Estimated by a model fitted to DFT

ML-predicted r2SCAN+rVV10 gives Cu3Au(111) on NaF(110) (rock salt structure) (remark: this method failed a lab check: a work of adhesion's change between two substrates) a work of separation of 0.58 J/m².
ML-predicted r2SCAN+rVV10 gives the tetragonal CdZnTe<sub>2</sub>(100) [zincblende (110)]/rhombohedral B<sub>6</sub>As(0001) interface a work of separation of 1.31 J/m².
ML-predicted r2SCAN+rVV10 predicts that the tetragonal Sn(110)/cubic V<sub>3</sub>Si(100) interface has a work of separation of 2.88 J/m².
ML-predicted r2SCAN+rVV10 gives the cubic Nb<sub>3</sub>Sn(100)/orthorhombic Pd<sub>3</sub>S(001) interface a work of separation of 3.86 J/m².
ML-predicted r2SCAN+rVV10 predicts that W(110) on W5Si3(101) (W5Si3 structure) (remark: this method has passed no lab check, and failed one on pairs that react) has a work of separation of 4.97 J/m².
ML-predicted r2SCAN+rVV10 gives the tetragonal Mo<sub>3</sub>B<sub>2</sub>(201)/tetragonal TiH<sub>2</sub>(112) interface a work of separation of 3.15 J/m².
ML-predicted r2SCAN+rVV10 gives I41md NbP(101) on Cmcm CaPtO3(001) (remark: this method failed a lab check: work of separation) a work of separation of 1.66 J/m².
ML-predicted r2SCAN+rVV10 gives Fddd RuAl2(001) on Cmc21 Si2N2O(110) a work of separation of 2.05 J/m².
ML-predicted r2SCAN+rVV10 gives the cubic Pd<sub>13</sub>Te<sub>3</sub>(111)/cubic BN(111)A interface (remark: this method failed a lab check: work of separation) a work of separation of 2.06 J/m².
ML-predicted r2SCAN+rVV10 predicts that the tetragonal Nb<sub>3</sub>Si<sub>2</sub>(100)/hexagonal Tb(10-11) interface has a work of separation of 3.49 J/m².
ML-predicted r2SCAN+rVV10 gives the tetragonal TaMoN(001)/cubic HfIr<sub>3</sub>(111) interface a work of separation of 2.87 J/m².
ML-predicted r2SCAN+rVV10 predicts that a Zn(0001) coating on YF<sub>3</sub>(111) (remark: this method failed a lab check: a work of adhesion's change between two substrates) has a work of separation of 0.35 J/m².